Crystal, Symmetry, Case, Method, Remark, Result
Li2B3S4F3, #19, at 300 K, ML-r2SCAN meta-GGA, -, k_L (no isotope scattering) 1.17 W/m·K
glassy Zr16Sn3Te81 (at.%), -, -, ML-r²SCAN+rVV10, a learned potential made the glass, per-atom formation energy -0.18 eV per atom
glassy As43Sb13Te37Se7 (at.%), -, -, ML-r²SCAN+D3, a learned potential made the glass, ΔE_form 0.08 eV per atom
ordered Ba0.5Ca0.5Au2F8, #89, -, ML-r²SCAN+rVV10, -, predicted energy band gap 2.70 eV